Formula  Theory  Remark  Unrelaxed work of separation [J/m²]
crystalline TaWC2 on amorphous SiO2  ML-DFT (r2SCAN)  a learned potential made the glass  0.83
crystalline TaTiN2–a-HfO2 interface  ML-DFT (r2SCAN)  a learned potential made the glass  2.05
Mn3Pt–a-ZrO2 interface, interfacial oxygen 2 nm⁻²  ML-DFT (r2SCAN)  a learned potential made the glass  2.79
crystalline HfTcN2–a-HfO2 interface  ML-DFT (r2SCAN)  a learned potential made the glass  2.59
Pb3Ta–a-HfO2 interface  ML-DFT (r2SCAN)  a learned potential made the glass  0.33
W3Cd on amorphous ZrO2  ML-DFT (r2SCAN)  a learned potential made the glass  1.36
Au3La–a-HfO2 interface  ML-DFT (r2SCAN)  a learned potential made the glass  2.15
Lu3Zr–a-Al2O3 interface  ML-DFT (r2SCAN)  a learned potential made the glass  4.23